Estimates for ideal, clean interfaces

Re(0001) on top of TiAl-terminated Ti₃AlC(001) (antiperovskite type) | ML-r2SCAN+rVV10 (remark: this method has passed no lab check, and failed one on pairs that react) | interface separation energy 4.02 J m⁻²
Imm2 Cu2GeTe3(010) on P-3m1 Ag2BaS2(10-11) | ML-r2SCAN+rVV10 (remark: this method failed a lab check: work of separation) | work of separation per unit area 0.42 J m⁻²
Sr₃SiO(100) (Pnma) on top of KH(110) (Fm3̄m) | ML-r2SCAN+rVV10 | work of separation per unit area 0.55 J m⁻²
P41212 SiO2(001) on I41/a BaWO4(001) | ML-r2SCAN+rVV10 | work of separation per unit area 1.75 J m⁻²
NiO(100) (Fm3̄m) on top of SrHfO₃(010) (Pnma) | ML-r2SCAN+rVV10 | work of separation per unit area 2.31 J m⁻²
In(001) (I4/mmm) on top of OsAl₂(110) (I4/mmm) | ML-r2SCAN+rVV10 (remark: this method failed a lab check: work of separation) | work of separation per unit area 2.09 J m⁻²
Ba₂SnO₄(001) (I4/mmm) on top of Sb₂Se₃(101) (Pnma) | ML-r2SCAN+rVV10 | work of separation per unit area 0.26 J m⁻²
FePd(001) (P4/mmm) on top of NbPd₃(001) (I4/mmm) | ML-r2SCAN+rVV10 | work of separation per unit area 5.39 J m⁻²
Cu(111) on OsB2(210) (ruthenium diboride structure) | ML-r2SCAN+rVV10 (remark: this method has passed no lab check, and failed one on pairs that react) | interface separation energy 3.17 J m⁻²
AlP(110) (F4̄3m) on top of WSe₂(0001) (P6₃/mmc) | ML-r2SCAN+rVV10 | work of separation per unit area 0.24 J m⁻²
La₂O₃(0001) (P3̄m1) on top of ScAlCO(011̄2) (R3̄m) | ML-r2SCAN+rVV10 | work of separation per unit area 0.96 J m⁻²
Nb₂AlC(0001) (P6₃/mmc) on top of Pd₄S(110) (P4̄2₁c) | ML-r2SCAN+rVV10 | work of separation per unit area 5 J m⁻²
La₂BiO₂(101) (I4/mmm) on top of FeAl₆(001) (Cmcm) | ML-r2SCAN+rVV10 | work of separation per unit area 1.55 J m⁻²
Fm-3m PtIn2(110) on P63/mmc BN(0001) | ML-r2SCAN+rVV10 (remark: this method failed a lab check: work of separation) | work of separation per unit area 0.34 J m⁻²
TiN(001) on top of VSi-terminated V₃Si(001) (A15 type) | ML-r2SCAN+rVV10 (remark: this method has passed no lab check, and failed one on pairs that react) | interface separation energy 2.56 J m⁻²
SrTiO₃(100) (Pm3̄m) on top of WO₃(001) (P4/nmm) | ML-r2SCAN+rVV10 | work of separation per unit area 0.6 J m⁻²
CuI(100) (F4̄3m) on top of RbMnF₃(100) (Pm3̄m) | ML-r2SCAN+rVV10 | work of separation per unit area 0.42 J m⁻²
Pnma ThSe2(001) on P63/mmc WSe2(0001) | ML-r2SCAN+rVV10 | work of separation per unit area 0.37 J m⁻²
PtCoO₂(112̄0) (R3̄m) on top of Mg(0001) (P6₃/mmc) | ML-r2SCAN+rVV10 | work of separation per unit area 2.76 J m⁻²
LiI(110) (Fm3̄m) on top of NaHF₂(011̄2) (R3̄m) | ML-r2SCAN+rVV10 | work of separation per unit area 0.36 J m⁻²
Cu₃Sn(021) (Pmmn) on top of Ru₂Si(001) (Pnma) | ML-r2SCAN+rVV10 | work of separation per unit area 3.09 J m⁻²
ScNi₂(110) (Fd3̄m) on top of SiGe(110) (F4̄3m) | ML-r2SCAN+rVV10 (remark: this method failed a lab check: work of separation) | work of separation per unit area 3.62 J m⁻²
HfW₂(111) (Fd3̄m) on top of B₆O(0001) (R3̄m) | ML-r2SCAN+rVV10 (remark: this method failed a lab check: work of separation) | work of separation per unit area 5.56 J m⁻²
Y₃Ge₅(011) (Fdd2) on top of MgGeAs₂(100) (I4̄2d) | ML-r2SCAN+rVV10 (remark: this method failed a lab check: work of separation) | work of separation per unit area 1.52 J m⁻²